Machine-learning estimates, not calculations

estimated r2SCAN gives tungsten migration by the interstitial mechanism in Y3Al5O12 (Ia-3d) (garnet, charge +6) a diffusion barrier of 2 eV.
surrogate r2SCAN predicts that Y migration by the interstitial mechanism in ZnSe (F-43m) (zinc-blende, charge +3) has a migration barrier of 1.36 eV.
surrogate HSE06 predicts that one Mo atom in place of a host Y atom and Zr substituting for Y on neighbouring sites in C-type Y2O3 (remark: shallow levels aren't counted) has a distance of the +3/+2 level below the conduction band of 3.34 eV.
surrogate HSE06 gives a single C atom replacing Si adjacent to substitutional Zn on the Si site in 4H-SiC a binding energy for E_F pinned at the valence band's top of 0.37 eV.
surrogate HSE06 predicts that the nearest-neighbour configuration of a vacancy left by a missing O atom and Sn at a site normally held by Al in θ-Al2O3 (remark: shallow levels aren't counted) has a transition level below conduction band (-1/-2) of 0.06 eV.
ML-predicted r2SCAN gives the 0 state of Mo_int in zinc-blende InP an activation energy for migration of 1.07 eV.
ML-HSE06 gives the Si_Al-Be_i pair in 2H-AlN (remark: shallow levels aren't counted) a E(+3/+1) − E_VBM of 3.09 eV.
ML-HSE06 predicts that interstitial C next to interstitial Na in diamond cubic Si (Fd-3m) has a binding energy (positive if they attract) (C_i(0) + Na_i(+1) → C_i–Na_i(+1)) of 0.64 eV.
surrogate HSE06 gives the nearest-neighbour pair of one Y atom in place of a host In atom and the Sn-on-Ga substitution in InGaZnO4 (P2/m) (an ordered alloy) a binding energy (Fermi level at the valence band's top) of 0 eV.
ML-HSE06 predicts that the Na_La-Sc_La complex in hexagonal La2O3 (P-3m1) (remark: shallow levels aren't counted) has a location of ε(0/-2) above the valence band edge of 1.26 eV.
surrogate HSE06 gives the hafnium vacancy beside a niobium atom occupying a hafnium site in ferroelectric orthorhombic HfO2 (remark: shallow levels aren't counted) an energy of the -4/-5 transition above the valence band top of 5.29 eV.
ML-predicted HSE06 gives the B_Zr-Fe_Hf pair in HfZrO4 (Pc) (an ordered alloy) (remark: shallow levels aren't counted) a location of ε(-1/-2) above the valence band edge of 1.53 eV.
estimated HSE06 gives the Mo_B-Nb_B complex in h-BN a binding energy of the neutral pair of 1.34 eV.
estimated HSE06 gives zirconium on the tungsten site paired with a N_i interstitial in 2H-WSe2 (P63/mmc) a complex binding energy with E_F at mid-gap of 1.4 eV.
ML-predicted r2SCAN predicts that diffusing W interstitials, q = 0 in hafnon, HfSiO4 has an energy barrier for diffusion (excluding formation) of 0.89 eV.
ML-estimated HSE06 predicts that a Mo atom occupying a Ga site paired with a Sc atom occupying a Ga site in beta-Ga2O3 (remark: shallow levels aren't counted) has a E(+3/+2) − E_VBM of 1.34 eV.
ML-HSE06 gives a vacant W site and Al at a site normally held by W on neighbouring sites in bulk 2H-WS2 a binding energy (Fermi level at the valence band's top) of 1.03 eV.
estimated HSE06 predicts that a complex of Ag occupying one In site and Al at a site normally held by In at nearest-neighbour separation in CuAu-I ordered InGaAs2 (P-4m2) (an ordered alloy) (remark: shallow levels aren't counted) has a thermodynamic charge transition level (0/-1) from the valence band of 0.09 eV.
ML-predicted HSE06 predicts that Al substituting for Si paired with an O_i interstitial in α-quartz SiO2 has a binding energy at E_F = the conduction band's bottom of -1.47 eV.
surrogate HSE06 predicts that interstitial Sn with charge +2 in In2O3 (Ia-3) (bixbyite) has an activation energy for migration of 1.33 eV.
surrogate r2SCAN gives the interstitial Sn atom in the 0 charge state in YF3 (orthorhombic) a migration enthalpy of 0.7 eV.
estimated HSE06 gives a complex of Li replacing a Ga atom and interstitial Cu in zinc-blende GaP a binding energy with pair and constituents neutral of 3.01 eV.
estimated HSE06 predicts that a complex of S occupying one Ge site and an interstitial O atom at nearest-neighbour separation in germanium has a binding energy for E_F pinned at the conduction band's bottom of 0.62 eV.
surrogate HSE06 gives Li substituting for Ga with the Fe interstitial as its nearest neighbour in wurtzite GaN (P63mc) an association energy for Li_Ga(-1) + Fe_i(+2) → Li_Ga–Fe_i(+1) of 3.34 eV.
ML-estimated r2SCAN predicts that phosphorus migration by the interstitial mechanism in CdTe (F-43m) (zinc-blende, charge 0) has an activation energy for migration of 0.6 eV.
estimated HSE06 predicts that Na at an interstitial site in the first coordination shell of substitutional O on the C site in cubic diamond (C) (remark: shallow levels aren't counted) has a transition level above valence band (+1/0) of 2.29 eV.
ML-HSE06 gives K at a site normally held by Sn paired with one Ti atom in place of a host Sn atom at nearest-neighbour distance in litharge-type SnO a binding energy associated with K_Sn(-1) + Ti_Sn(0) + h⁺ → K_Sn–Ti_Sn(0) of 0.17 eV.
surrogate HSE06 predicts that Ti at a site normally held by Al with an extra H atom between lattice sites as its nearest neighbour in zinc-blende AlAs has a neutral binding energy of 1.49 eV.
ML-HSE06 gives the Ti_Ge-F_i complex in alpha-quartz GeO2 (P3121) a binding energy (positive if they attract) (Ti_Ge(0) + F_i(0) → Ti_Ge–F_i(0)) of 0.46 eV.
ML-predicted HSE06 gives a complex of substitutional B on the Be sublattice and a Na interstitial in wurtzite BeO a charge-conserving binding energy for B_Be(-3) + Na_i(+1) → B_Be–Na_i(-2) of 3.82 eV.
surrogate r2SCAN gives tungsten migration by the interstitial mechanism in YOF (R-3m) (rhombohedral, charge +2) a long-range migration barrier of 1.88 eV.
estimated HSE06 predicts that Ge on the Ca site beside a Cl_F substitution in fluorite CaF2 has a binding energy in the neutral charge state of 1.01 eV.